Estimates, from a fitted model

# ML-estimated lattice constant c [ångströms]; ML-estimated highest Raman-active frequency [cm⁻¹]; ML-estimated fusion temperature [kelvin]; ML-estimated bulk modulus [GPa]
Ge0.22Sn0.78Sb2Te4 (R-3m): 40.87 170 820 32.8
Fe3Rh1.6Co2.4Zn (R-3m): 9.63 280 1434 179
O9PbSi4 (P321): 9.47 1200 1397 70
K2PdSi0.2C1.8 (P-3m1): 5.52 1900 1119 34.7
CdCu2GeSe3.81S0.19 (I-42m): 11.17 310 1061 65
NaGdSe2 (I4_1md): 19.40 190 1651 40.3
Ba0.25Mg0.75MnSbF (P4/nmm): 10.15 310 1282 48.8
Ba5Tb2ZrAl2O13 (P6_3/mmc): 13.92 800 2175 108
K4ZrMo4O16 (I4_1/a): 10.61 960 1112 29.2
Na0.065Ag0.585Sb0.45I2 (R-3m): 21.89 170 577 15.8
Tl3Rh (P42/mnm): 6.02 180 851 58
LaMgAsO (P4/nmm): 8.99 430 2001 74
(OH4)2DyCl6 (I4_1/amd): 7.79 2400 457 18.2
Ba0.52Ca1.48ZnWO6 (I4/m): 8.23 850 1868 137
BeIn2Se3.43Te0.57 (I-42m): 11.61 480 1289 42.3
LaPt1.1Si0.9 (P6/mmm): 9.37 320 1925 129